Surrogate-model predictions

[surrogate HSE06] zinc-blende GaAs, nearest-neighbor pair of Sc replacing a Ga atom and As replacing a Ga atom: binding energy (positive if they attract) (between neutral defects) = 0.12 eV
[estimated HSE06] rutile SnO2, vacancy of O next to interstitial Ni: binding energy (positive if they attract) (between neutral defects) = 0.9 eV
[surrogate HSE06] sinoite (Si2N2O), single Zr atom replacing Si paired with a single N atom replacing O at nearest-neighbour distance: binding energy (Fermi level at mid-gap) = -0.17 eV
[surrogate HSE06] α-Al2O3, 1NN complex of Ge occupying one Al site with one C atom in an interstitial position: reaction energy gain for Ge_Al(-1) + C_i(-2) → Ge_Al–C_i(-3) = 0.64 eV
[ML-HSE06] rutile TiO2, complex of a Na atom occupying a Ti site and a Ti interstitial: reaction energy gain for Na_Ti(-3) + Ti_i(+3) → Na_Ti–Ti_i(0) = 0.97 eV
[surrogate HSE06] 2H-MoS2 [P63/mmc], vacancy left by a missing S atom as a nearest neighbour of one Mn atom in an interstitial position: energy released by the reaction v_S(-1) + Mn_i(+2) → v_S–Mn_i(+1) = 2.38 eV
[estimated HSE06] wurtzite GaN, first-neighbour pair formed by a single Sc atom replacing Ga and one Ni atom in an interstitial position: binding energy of the pair in charge state +1 = 0.25 eV
[estimated HSE06] 4H-SiC, In on C's site next to interstitial C: reaction energy gain for In_C(+1) + C_i(+2) → In_C–C_i(+3) = 1.61 eV